hexagonal CaAgAs(0001) grown on tetragonal Bi2OS2(001) by ML-r2SCAN+rVV10 with HSE06 band edges -> valence offset (film less substrate) 1.86 eV
wurtzite-derived Zn2PN3(100) grown on orthorhombic ScAlN2(100) [wurtzite (11-20)] by ML-r2SCAN+rVV10 with HSE06 band edges -> valence offset (film less substrate) -0.20 eV
cubic NaF(100) grown on orthorhombic Sr2Sn(100) by ML-r2SCAN+rVV10 with HSE06 band edges -> valence offset (film less substrate) -6.96 eV
orthorhombic Sr2Ta2O7(010) grown on rhombohedral GeTe(11-20) by ML-r2SCAN+rVV10 with HSE06 band edges -> valence offset (film less substrate) -3.29 eV